Properties predicted by machine learning for real and hypothetical materials (not first-principles results):

La2ScInO6 (#14), (101)-oriented surface, from the bulk band edges / ML-r2SCAN / ionisation energy 5.19 eV
Os5As4S6 (P21/c), (100) surface, from the bulk band edges / ML-HSE06 / ionisation energy 5.54 eV
C6H9ClN4O5 (#2), (101)-oriented surface, from the bulk band edges / ML-r2SCAN / ionisation energy 6.63 eV
Pd2VF7 (P42/mnm), (211) surface, from the bulk band edges / ML-HSE06 / ionisation energy 7.73 eV
BeSi7B55As7 (P1), (013) surface, from the bulk band edges / ML-HSE06 / ionisation energy 5.97 eV
BaP2 (#14), (11-1)-oriented surface, from the bulk band edges / ML-HSE06 / ionisation energy 3.58 eV
SrZnF4 (#36), (100)-oriented surface, from the bulk band edges / ML-HSE06 / ionisation energy 8.02 eV
Mg7Fe2O9 (#225), (110)-oriented surface, from the bulk band edges / ML-r2SCAN+U / ionisation energy 4.02 eV
BiMn3(TeO4)3 (#74), (110)-oriented surface, from the bulk band edges / ML-r2SCAN / ionisation energy 4.88 eV
Ga2GeTe (I-42d), (001) surface, from the bulk band edges / ML-r2SCAN+rVV10 / ionisation energy 4.60 eV
Ca2Cu(OH)6 (Pccm), (102) surface, from the bulk band edges / ML-HSE06 / ionisation energy 5.79 eV
Li7MgAs3P4 (#14), (110)-oriented surface, from the bulk band edges / ML-r2SCAN / ionisation energy 3.83 eV